Q: What does ML-r2SCAN+rVV10 give for Ia-3 Y2O3(110) on R-3c LaAlO3(11-20) (remark: this method failed a lab check)?
A: The work per unit area to separate the interface into two free surfaces is 1.69 J m⁻².

Q: What does ML-r2SCAN+rVV10 give for P4/nmm PaAs2(001) on P4/mmm PdHg(101), fit 2 (remark: this method failed a lab check)?
A: The work per unit area to separate the interface into two free surfaces is 1.59 J m⁻².

Q: What does ML-r2SCAN+rVV10 give for a film of CdF₂(111) on trigonal GeO₂(101̄0) (remark: this method failed a lab check)?
A: The work per unit area to separate the interface into two free surfaces is 1.61 J m⁻².

Task: estimate the ML-r2SCAN+rVV10 result for a film of PbS(100) on Mg(0001) (remark: this method failed a lab check).
Answer: work per unit area to separate the interface into two free surfaces 0.75 J m⁻²